These calculated values have been blurred a little, so none is exact

polar orthorhombic HfO2, nearest-neighbour pair of the Al-on-Hf substitution and the H_i defect by approximate HSE06 → binding energy evaluated at mid-gap 0.58 eV